Surrogate-model predictions

rhombohedral La₄Ti₃O₁₂(0001) on trigonal Tm₂O₂S(0001) | ML-estimated r2SCAN+rVV10 | work of interfacial separation: 1.1 J/m2
cubic FeSi(110) on chalcopyrite AgInTe₂(110) | ML-estimated r2SCAN+rVV10 | work of interfacial separation: 1.71 J/m2
hcp Os(0001) on cubic CaF₂(111) | ML-estimated r2SCAN+rVV10 (remark: this method failed a lab check: work of separation) | work of interfacial separation: 0.57 J/m2
cubic NbC(100) on hexagonal Mg(0001) | ML-estimated r2SCAN+rVV10 | work of interfacial separation: 1.54 J/m2
orthorhombic Ta₃N₅(001) on orthorhombic Sr₂Si(100) | ML-estimated r2SCAN+rVV10 | work of interfacial separation: 1.76 J/m2
film of Os(0001) on La₂SiO₅(−101) | ML-estimated r2SCAN+rVV10 (remark: this method failed a lab check: a work of adhesion's change between two substrates) | work of separation (WoS): 1.33 J/m2
tetragonal CuGaS₂(110) on orthorhombic MgGeN₂(010) | ML-estimated r2SCAN+rVV10 | work of interfacial separation: 0.9 J/m2
rhombohedral RbDyO₂(0001) on Ruddlesden-Popper Ba₂ZrS₄(001) | ML-estimated r2SCAN+rVV10 | work of interfacial separation: 0.29 J/m2
rhombohedral Sb₂Te₃(0001) on tetragonal ZrO₂(101) | ML-estimated r2SCAN+rVV10 | work of interfacial separation: 0.34 J/m2
Pm-3m NdZn(100) on Pm-3m SrMg(111) | ML-estimated r2SCAN+rVV10 | work of interfacial separation: 1.76 J/m2
L21 Co₂FeGa(100) on fcc Pt(111) | ML-estimated r2SCAN+rVV10 | work of interfacial separation: 4.94 J/m2
film of Ta(110) on Si-terminated W₅Si₃(110) | ML-estimated r2SCAN+rVV10 (remark: this method has passed no lab check, and failed one on pairs that react) | work of separation (WoS): 4.45 J/m2
cubic SrHg(110) on cubic Ba₂MgWO₆(100) | ML-estimated r2SCAN+rVV10 (remark: this method failed a lab check: work of separation) | work of interfacial separation: 1.54 J/m2
Pm-3m SrTl(110) on F-43m ScAuSn(110) | ML-estimated r2SCAN+rVV10 (remark: this method failed a lab check: work of separation) | work of interfacial separation: 1.76 J/m2
tetragonal InBi(001) on tetragonal Nb₃B₂(110) | ML-estimated r2SCAN+rVV10 | work of interfacial separation: 2.48 J/m2
cubic SrS(100) on rhombohedral CrCl₃(0001) | ML-estimated r2SCAN+rVV10 | work of interfacial separation: 0.26 J/m2
cementite-type Cr₃C(001) on MAX-phase Zr₂InN(10-10) | ML-estimated r2SCAN+rVV10 | work of interfacial separation: 2.95 J/m2
P63/mmc Be(0001) on Fddd Ag2SeO4(001) | ML-estimated r2SCAN+rVV10 (remark: this method failed a lab check: work of separation) | work of interfacial separation: 4.01 J/m2
fluorite-type PtIn₂(111) on orthorhombic V₃B₄(110) | ML-estimated r2SCAN+rVV10 | work of interfacial separation: 2.24 J/m2
Fm-3m LaTe(100) on Pnnm OsSb2(101) | ML-estimated r2SCAN+rVV10 (remark: this method failed a lab check: work of separation) | work of interfacial separation: 1.82 J/m2
hexagonal Mo₂GaC(0001) on orthorhombic CaH₂(001) | ML-estimated r2SCAN+rVV10 (remark: this method failed a lab check: work of separation) | work of interfacial separation: 2.05 J/m2
cubic HfRu(111) on cubic Laves phase HfMo₂(100) | ML-estimated r2SCAN+rVV10 | work of interfacial separation: 5.13 J/m2
film of Re(0001) on ReO₃(110) | ML-estimated r2SCAN+rVV10 (remark: this method has passed no lab check, and failed one on pairs that react) | work of separation (WoS): 1.56 J/m2
ZrSi2-type HfGe₂(010) on kesterite Cu₂ZnSnS₄(100) | ML-estimated r2SCAN+rVV10 (remark: this method failed a lab check: work of separation) | work of interfacial separation: 1.89 J/m2
Fd-3m Mg2GeO4(111) on Pnnm FeAs2(001) | ML-estimated r2SCAN+rVV10 | work of interfacial separation: 1.86 J/m2
R32 Ni3Se2(11-20) on Cmcm ScGe2(021) | ML-estimated r2SCAN+rVV10 | work of interfacial separation: 2.93 J/m2
cubic Ag₃PO₄(110) on tetragonal PbTiO₃(210) | ML-estimated r2SCAN+rVV10 | work of interfacial separation: 1.13 J/m2
Pmmn Cu3Sn(100) on P63/mmc Nb2AlC(0001) | ML-estimated r2SCAN+rVV10 | work of interfacial separation: 3.82 J/m2
cubic ScPt₃(110) on hexagonal Ru₂B₃(10-11) | ML-estimated r2SCAN+rVV10 | work of interfacial separation: 4.25 J/m2
bcc Nb(110) on tetragonal MoSi₂(101) | ML-estimated r2SCAN+rVV10 | work of interfacial separation: 4.28 J/m2
cubic AlP(110) on trigonal CaMg₂N₂(0001) | ML-estimated r2SCAN+rVV10 | work of interfacial separation: 1.13 J/m2
β-W(110) on cubic Ca₃SnO(110) | ML-estimated r2SCAN+rVV10 (remark: this method failed a lab check: work of separation) | work of interfacial separation: 2.43 J/m2